Machine-learning estimates, not calculations

- monoclinic ZrO2, Y replacing a Zr atom beside Ag on the Zr site: ML-estimated HSE06 reaction energy gain for Ag_Zr(-2) + Y_Zr(-1) → Ag_Zr–Y_Zr(-3) -0.16 eV
- 4H-SiC [P63mc], complex of magnesium in place of one carbon atom and a Pt_Si substitution: ML-predicted HSE06 binding energy (positive if they attract) (Fermi level at mid-gap) 2.19 eV
- diamond cubic Si [Fd-3m], Ge on Si's site next to O on Si's site: ML-predicted HSE06 binding energy of the pair in charge state +2 0.25 eV
- C [Fd-3m], nearest-neighbor pair of an oxygen atom occupying a carbon site and gold in place of one carbon atom: ML-estimated HSE06 equilibrium binding energy at mid-gap 5.06 eV
- zinc-blende GaAs, extra, interstitial Li atom beside interstitial As: surrogate HSE06 complex binding energy, As_i(+1) + Li_i(+1) → As_i–Li_i(+2) -0.04 eV
- wurtzite AlN, sulfur at a nitrogen site paired with interstitial sodium: ML-predicted HSE06 neutral binding energy 1.02 eV
- β-Ga2O3, C on O's site next to P on Ga's site: estimated HSE06 binding energy (positive if they attract) (C_O(+4) + P_Ga(+2) → C_O–P_Ga(+6)) -1.39 eV
- wurtzite GaN [P63mc], Cd atom occupying a Ga site paired with Zn replacing a Ga atom: ML-HSE06 binding energy (positive if they attract) (between neutral defects) 0.36 eV
- zinc-blende SiGe [F-43m], Li on Ge's site next to a vacancy of Ge, an ordered alloy: estimated HSE06 binding energy (positive if they attract) (between neutral defects) 1.51 eV
- zinc-blende InP, C_In-Se_P complex: surrogate HSE06 binding energy of the complex formed via C_In(-1) + Se_P(+1) → C_In–Se_P(0) 1.1 eV
- A-type La2O3, Be_La substitutional defect as a nearest neighbour of Al at a site normally held by La: ML-estimated HSE06 binding energy at E_F = mid-gap 0.26 eV
- monoclinic HfO2, first-neighbour pair formed by interstitial O and an interstitial Li atom: ML-HSE06 defect-pair binding energy for Li_i(+1) + O_i(+1) → Li_i–O_i(+2) -0.06 eV